# Surrogate-model predictions (not calculations)

1. Sc2NCa (R-3m): ML-r²SCAN wavelength of the reflectance dip 430 nm
2. orthorhombic Ca2Ga3Ge (Pmm2, orthorhombic): ML-r²SCAN wavelength of the reflectance dip 492 nm
3. tetragonal TbRh4Mo4 (P42/nmc, tetragonal): ML-r²SCAN wavelength of the reflectance dip 513 nm
4. tetragonal Y2Pd4Si3Sb (P-4m2, tetragonal): ML-r2SCAN+rVV10 wavelength of the reflectance dip 453 nm